Estimates, from a fitted model

For each compound: ML-estimated thermal expansion coefficient [10⁻⁶/K]; ML-estimated thermal conductivity [W/(m K)]
tetragonal LaGa0.92Si1.08 (space group I41/amd, tetragonal) = 12.8, 3.27
Cu0.8Tl0.2SbS2 = 12.7, 0.82
Sc2ZnC2 = 9.9, 16.4
Co4GeC4 = 9.3, 11.3
KDyW2O8 = 10.3, 2.89
Cd0.84Sc0.16 (space group P63/mmc) = 20.0, 39.3
TiSiF6 = 19.6, 2.26
H2Se (space group Fm-3m) = 26.5, 4.23
SiGa2.01H0.43Se4.6F1.4 = 12.7, 1.23
NaAlGe3O8 = 8.2, 2.73
CeDy2Si2 = 11.1, 1.76
AgGa5S8 = 8.3, 1.92
Ti2AlC0.35N0.65 = 8.2, 27.3
K4Lu3Fe3Ni2O13 = 12.0, 3.44
Pr2Ti1.36Pt15.64 = 8.9, 19.3
Ni3O = 12.8, 24.2